Estimates, from a fitted model

Each compound, then its ML-estimated band-gap energy [electron volts]
Ca0.04Cu0.96O, 1.23
GaTe0.63Se0.37, 1.60
NaNd₀.₉Ho₀.₁S₂O₈, 7.09
CeSI₀.₉₈Br₀.₀₂, 2.50
Co(GeP)₃ (P2₁), 0.91
Mn₀.₇Hg₀.₃GeN₂, 2.01
Cs3BSb2, 1.72
LiSn2N3 (Cmc21), 2.05
KAg₂SbSe₄, 1.63
CaDy₂Se₄ (I4̄3d), 2.19
In1.96Al0.04CuS3.5, 1.47
Y₃GaTe₆, 0.92
Tl₂Ga₃AgSe₆ (C2/c), 1.79
In0.1Ga0.9As, 1.26
KPrSnSe₄ (P2₁), 1.96
Er₂Nb₂O₇, 1.96
KV₀.₄N₀.₆CuO₄, 2.13
Sc₂Dy₂Ho₂Se₈S, 1.35
BaTbAgTe3, 1.41
FeO21Pt9S4, 2.00
Mg₂RuO₄, 1.14
Co₂Mn₂O₇, 1.04
BaLi₄N₂ (I4₁/amd), 1.60
Ba₂NF, 1.93
RbSb(SO₄)₂, 4.62
SrTl₁.₇₅Ge₄Sn₀.₂₅Ir₄, 0.24
OsSb1.4In0.6 (Pnnm), 0.09
TiCoS3, 0.37
Rb₀.₀₃Na₂.₉₇ErBr₆, 5.11
Ba₀.₃Sr₀.₇Mg₂Sb₂, 1.16
Cd₀.₇Zn₀.₃S₀.₅Se₀.₅, 2.27
Cd₄As₂Br₂.₄Cl₀.₆, 1.90